Machine-learning estimates, not calculations

| Crystal | Case | Functional | Remark | Transition level above valence band (0/-1) [eV] |
|---|---|---|---|---|
| m-HfO₂ | F-Si pair (Fᵢ–Si_{O}) | surrogate HSE06 hybrid DFT | shallow levels aren't counted | 3.27 |